Estimates for ideal, clean interfaces

Within estimated r2SCAN+rVV10, Pmmn RuB2(110) on Fm-3m Ca(111) is found to have an interface separation energy of 2.7 J m⁻².

Mo(110) on YVO4(110) (zircon structure) was studied in estimated r2SCAN+rVV10 (remark: this method failed a lab check: a work of adhesion's change between two substrates), where its work of interfacial separation per unit area equals 1.72 J m⁻².